ML estimates for known or invented materials (not first-principles results).

ML-DD-RSH-CAM predicts that N_{Nb} in Nb3GaN6 (space group No. 8) (remark: further charges may be stable) has a transition level above valence band (+1/0) of 1.2 eV.
ML-r²SCAN+rVV10 with HSE06 band edges gives TaSi2(10-10) deposited on CaIn2P2(10-10) (remark: this method failed a lab check) an electron barrier of 1.3 eV.
ML-DFT (r2SCAN) predicts that a Ta3RuLa2O12(100) slab (space group No. 4) has a surface energy of 1.1 J/m².
ML-r²SCAN+rVV10 predicts that Sr4AsPBr2 (space group No. 10) has a hole mass of 2.0 m_e.
ML-hybrid DFT (HSE06) gives SrVP2O8 (space group No. 12) an electronic permittivity of 3.3.
ML-r²SCAN+rVV10 with HSE06 band edges gives the Cs2PbCl6(111)/MgBr2(0001) interface a valence offset (film less substrate) of 0.0 eV.
ML-DFT (r2SCAN) predicts that a Cu2Fr2GeSe4(110) slab (space group No. 72) has an ionization potential of 3.5 eV.
ML-DFT (r2SCAN) gives a film of crystalline PtZn on a-ZrO2, with 7 interfacial O atoms per nm² (remark: a learned potential made the glass) a unrelaxed work of separation of 3.3 J/m².
ML-r²SCAN+rVV10 and PBEsol+U gives CrNaP2Se6 (space group No. 5) a static dielectric constant of 11.
an ML model of a dielectric-dependent hybrid+SOC gives the β-Al1.5In0.5O3/β-Al0.75In0.25GaO3 heterojunction, coherently strained to (−201)-oriented β-Al0.25Ga1.75O3 (remark: this method failed a lab check) a hole barrier from the first layer into the second of -0.1 eV.
ML-r²SCAN and r²SCAN+rVV10 predicts that Mg6TeS5 (space group No. 12) has an electronic permittivity of 5.5.
ML-RPBE predicts that an AlGaCr4(041) slab (space group No. 65) has an adsorption energy of H by RPBE of -0.5 eV.
ML-DFT (r2SCAN) predicts that amorphous Ni53Co39Zr8 (remark: a learned potential made the glass) has a density of 8.8 g/cm³.
ML-DFT (r2SCAN) gives a Co7Na3O14(010) slab (space group No. 8) a surface energy of 1.2 J/m².
ML-r²SCAN+rVV10 with HSE06 band edges predicts that Ge_{As} in CaLiAs (space group No. 187) (remark: further charges may be stable) has a transition level above valence band (+1/0) of 0.0 eV.
ML-r²SCAN+rVV10 with HSE06 band edges predicts that rock salt-structured CaO(001) with an Ir(001) overlayer has an electron barrier of 2.9 eV.